Estimated by a model fitted to DFT

surrogate r²SCAN+rVV10 gives Ba(110) on HfSiO4(101) (zircon structure) (remark: this method failed a lab check: a work of adhesion's change between two substrates) a W_sep of 1.39 J m⁻².